All values below are estimates from a machine-learned model of what the named method would give, not calculations or measurements. Some random noise has been added.

When HfZrO4 with P at a site normally held by Hf sitting right next to a vacancy left by a missing O atom (remark: all defects neutral) is treated with surrogate HSE06, the pair binding energy is 0.9 eV.
For the binding energy for the Pt_Sn substitutional defect and S occupying one O site on neighbouring sites in SnO (P4/nmm) (remark: all defects neutral), the surrogate HSE06 value is 1.0 eV.
According to surrogate HSE06, the pair binding energy (energy of the isolated neutral defects minus that of the neutral pair) for a pair of adjacent defects in bixbyite Y2O3 comprising a single C atom replacing Y and interstitial Al equals 4.76 eV.
The short answer is that the surrogate HSE06 binding energy (cost of moving the two defects far apart, all species neutral) for a complex of Sn on the N sublattice and C occupying one O site at nearest-neighbour separation in Si2N2O is 2.1 eV.
The value we adopt for the surrogate HSE06 neutral complex binding energy of one C atom in place of a host O atom with substitutional Br on the O site as its nearest neighbour in Sc2O3 (Ia-3) is 3.6 eV.
The pairwise binding energy obtained with surrogate HSE06 for the nearest-neighbour pair of Zn at an interstitial site and the As-on-Zn substitution in ZnO (remark: all defects neutral) is 1.1 eV.
The surrogate HSE06 prediction for the pair binding energy (neutral charge states, negative if unbound) of the nearest-neighbour pair of interstitial Fe and an extra C atom between lattice sites in bulk 2H-MoS2 is 2.08 eV.
In the case of an adsorbed Ag atom with Al on the Te sublattice as its nearest neighbour in monolayer MoTe2, the pair binding energy (neutral charge states, negative if unbound) from surrogate HSE06 is about 1.9 eV.
Modelling zircon, ZrSiO4 with Cu on the Zr sublattice sitting right next to Se substituting for O with surrogate HSE06, one finds that the defect binding energy (pair and separate parts all uncharged, positive means bound) is 2.7 eV.
Based on surrogate HSE06, the binding energy (neutral pair relative to its separate neutral parts, positive if bound) for a vacancy on the Mo sublattice with one Be atom in place of a host Te atom as its nearest neighbour in monolayer MoTe2 is estimated at 1.94 eV.
The surrogate HSE06 prediction for the pair binding strength (energy by which the neutral pair lies below its separate neutral constituents) of substitutional Al on the Mo site directly beside vanadium at an interstitial site in MoS2 (P63/mmc) is 1.6 eV.
In surrogate HSE06, the defect binding energy (pair and separate parts all uncharged, positive means bound) associated with Br substituting for As as a nearest neighbour of Cd on the Al sublattice in zinc-blende AlAs is about 2.23 eV.
Evaluating the binding energy (energy released when two neutral defects form a neutral pair) for a defect pair in GaSb with Te on the Sb sublattice next to one Al atom in an interstitial position with surrogate HSE06 gives 0.2 eV.
The surrogate HSE06 pairwise binding energy for polar orthorhombic HfO2 with an interstitial B atom sitting right next to substitutional P on the Hf site (remark: all defects neutral) is 3.3 eV.
For the defect-pair binding energy of fluorite CeO2 with an interstitial Zr atom sitting right next to Bi occupying one Ce site (remark: all defects neutral), surrogate HSE06 yields about 1.61 eV.
[surrogate HSE06] The pairing energy (isolated neutral defects minus neutral pair, positive if bound) for the 1NN complex of Sb on the Se sublattice with a single Nb interstitial in bulk 2H-WSe2 is about 1.74 eV.
Surrogate HSE06 association energy (energy released on pairing, with all species neutral) for substitutional W on the Hf site adjacent to the Pd interstitial in HfO2 (P21/c): about 3.6 eV.
System: one B atom in an interstitial position with substitutional P on the O site as its nearest neighbour in rhombohedral LaAlO3; functional: surrogate HSE06; pair binding energy (neutral charge states, negative if unbound): 5.5 eV.
